formula & theory & remark & formation energy [eV per atom] \\
\hline
amorphous Bi53As21Sb26 & ML-r2SCAN+rVV10 & a learned potential made the glass & 0.06 \\
Zr60Fe28Ta12 glass & ML-DFT-r2SCAN & a learned potential made the glass & 0.12 \\
amorphous N51Si49 oxynitride with 47% N & ML-r2SCAN+rVV10 & a learned potential made the glass & -1.35 \\
amorphous Ag70Co30 oxide & ML-r2SCAN+rVV10 & a learned potential made the glass & -0.72 \\
amorphous (Al2O3)0.449(Nb2O5)0.421(HfO2)0.131 & ML-r2SCAN+rVV10 & a learned potential made the glass & -3.06 \\
amorphous Zn69Li22Ge9 oxide & ML-r2SCAN+rVV10 & a learned potential made the glass & -1.69 \\
W82Co5P13 glass & ML-DFT-r2SCAN & a learned potential made the glass & 0.26 \\
amorphous Ge32As17Se25S26 & ML-r2SCAN+rVV10 & a learned potential made the glass & -0.14 \\
amorphous (Y2O3)0.53(Nb2O5)0.47 & ML-r2SCAN+rVV10 & a learned potential made the glass & -3.41 \\
Fe41Co31Ta9B19 glass & ML-DFT-r2SCAN & a learned potential made the glass & 0.00 \\
amorphous Hf0.58Ta0.27Si0.15O1.348N0.524 & ML-r2SCAN+rVV10 & a learned potential made the glass & -2.84 \\
amorphous P64N36 oxynitride with 50% N & ML-r2SCAN+rVV10 & a learned potential made the glass & -1.33 \\
amorphous In38Cu36Ga17Sn9 oxide & ML-r2SCAN+rVV10 & a learned potential made the glass & -1.67 \\
amorphous B0.53Zr0.47O1.116N0.413 & ML-r2SCAN+rVV10 & a learned potential made the glass & -2.55 \\
amorphous BAlON (39.2 at.% B, 3.9 at.% Al, 41.6 at.% O and 15.4 at.% N) & ML-r2SCAN+rVV10 & a learned potential made the glass & -2.09 \\
amorphous (ZrO2)0.734(Sc2O3)0.266 & ML-r2SCAN+rVV10 & a learned potential made the glass & -3.72 \\
amorphous Si26Te8Se43S23 & ML-r2SCAN+rVV10 & a learned potential made the glass & -0.38 \\
amorphous Mg35Si24Se41 & ML-r2SCAN+rVV10 & a learned potential made the glass & -0.90 \\
amorphous La43Se32S25 & ML-r2SCAN+rVV10 & a learned potential made the glass & -2.10 \\
amorphous Ge19Si21Te60 & ML-r2SCAN+rVV10 & a learned potential made the glass & 0.04 \\
amorphous Si48C41N11 (at.%, mass density 2.334 g cm⁻³) & ML-r2SCAN+rVV10 & a learned potential made the glass & 0.15 \\
amorphous Hf48Al37Ti15 oxide & ML-r2SCAN+rVV10 & a learned potential made the glass & -3.50 \\
amorphous Si0.58Li0.29Mg0.1Zr0.03O1.102N0.242 & ML-r2SCAN+rVV10 & a learned potential made the glass & -2.55 \\
amorphous Ge34Se60Te6 & ML-r2SCAN+rVV10 & a learned potential made the glass & -0.17 \\